Surrogate-model predictions for real and hypothetical materials (not calculations).

Calculations on Sb on Ge's site in Ge7Si25 in P1 with ML-r2SCAN with HSE06 band edges (remark: further charges may be stable) yield a transition level above valence band (+1/0) of 1.04 eV.
Calculations on a Si atom occupying a Ga lattice site (Si_Ga) in GaIn2F5 in C2/c, no. 15 with ML-r2SCAN+rVV10 with HSE06 band edges (remark: further charges may be stable) yield a transition level above valence band (+1/0) of 2.37 eV.
With ML-r2SCAN with HSE06 band edges, we obtain for a Ge self-interstitial (Ge_i) in ordered Si0.5Ge0.5Se2 in P1, no. 1 (in the growth environment that most promotes this defect) (remark: further charges may be stable) a formation energy with Fermi level in mid gap of 1.72 eV.
Calculations on Ti7ZrCa8O24(100) in I4/m, no. 87 with ML-r2SCAN yield a surface energy of 1.24 J/m2.